Machine-learning estimates, not calculations

- 4H-carborundum, $\mathrm{V_{Si}}$-mediated $\mathrm{N_{Si}}$ diffusion, neutral: estimated DFT-HSE06 migration barrier 7.12 eV